Estimates, from a fitted model

For each compound: ML-estimated Debye temperature θ_D [K]; ML-estimated formation enthalpy per atom [eV/atom]; ML-estimated Young modulus [GPa]
NbBi: 225 -0.08 124
SrSb2Pt: 219 -0.83 75
CdSiAg4O5: 223 -1.16 52
SrMnSeO6: 452 -1.86 137
PdBi3: 129 -0.17 43.1
SrCu2As1.6Sb0.4: 227 -0.58 68
Li2InPd: 252 -0.51 60
TaSe1.54Te0.46: 176 -0.80 65
CuAl2Si5: 501 -0.06 128
CuIn2S4: 252 -0.64 63
orthorhombic TaCuSe (Pbca): 223 -0.44 114
Pr0.5586Nd0.4214Sb0.81Te1.21: 211 -1.33 76
ZrAsSe: 346 -1.24 143
Ta0.7Mn2.3: 383 -0.12 237
In2FeNi: 267 -0.10 114
Li3Pt: 266 -0.41 54
ZrRhSi: 399 -1.15 265
TbB2Ag2: 334 -0.30 147
SrAs4Sn12: 200 -0.19 60
Ge0.9966S0.8Se0.2: 260 -0.34 52
Na2Ge17As18: 265 -0.12 63
Zn3Hg2F8: 257 -2.16 66
Al2Cr3C: 456 -0.18 213
NdPd2Si: 235 -0.96 92
Mn2.66Rh4.85Ru0.15Sn2: 310 -0.52 174
orthorhombic TaGaGeO6 (Pnma): 521 -2.44 231
Li2In12Se19: 190 -0.72 40.1
PbBi1.92Sb0.08Te4: 158 -0.23 49.9
P3Co7: 472 -0.48 220
Ni2InTeO6: 467 -1.43 196
PrYO: 275 -2.14 98
Co0.95Ni0.05B: 738 -0.32 367